Task: estimate the ML-r2SCAN result for Ti9Mn2Be2SiGe2 [I4/mcm].
Answer: energy of formation -0.42 eV per atom

Task: estimate the ML-PBEsol result for the ordered Zr0.75Ti0.25O2 (201) surface [P2].
Answer: surface energy 1.34 J/m²

Q: What does ML-r2SCAN with HSE06 band edges give for Ni substituting for Ti in Ba2Ti3O8 [C2/m] (remark: further charges may be stable)?
A: The transition level above valence band (0/-1) is 1.83 eV.

Q: What does ML-r2SCAN give for amorphous Ge50Si44Zr6 oxide (remark: a learned potential made the glass)?
A: The static dielectric constant is 5.12.

Task: estimate the ML-r2SCAN result for Fe7W [Im-3m].
Answer: estimated band gap 0.00 eV

Task: estimate the ML model of a dielectric-dependent hybrid + SOC result for La0.5Y0.5InO3/PbSnO3 on BaSn0.5Ge0.5O3(001) (remark: this method failed a lab check).
Answer: hole barrier from the first layer into the second -0.39 eV

Q: What does ML-r2SCAN+rVV10 with HSE06 band edges give for 1L bismuth oxybromide/purple plague (111) (remark: this method failed a lab check)?
A: The electron barrier is -0.49 eV.

Task: estimate the ML-r2SCAN+rVV10 result for ZnAlGeAs3 [Cm].
Answer: mean electron mass 0.126 electron masses

Q: What does ML-r2SCAN give for zirconium nitride fluoride [R-3m] (remark: without LO-TO splitting)?
A: The top optical phonon is 682 cm⁻¹.

Task: estimate the ML-r2SCAN+rVV10 result for CsHg2BTe4 [I-42m] (remark: without LO-TO splitting).
Answer: top optical phonon 529 cm⁻¹

Task: estimate the ML-HSE06 + SOC result for an In0.375Al0.3125Ga0.3125P/In0.25Al0.75As0.5625Sb0.4375 heterostructure on GaAs(001) (remark: this method failed a lab check).
Answer: electron barrier from the first layer into the second -0.09 eV

Task: estimate the ML-r2SCAN+rVV10 result for Ca3W2Bi4 [C2/m].
Answer: shear modulus 18.9 GPa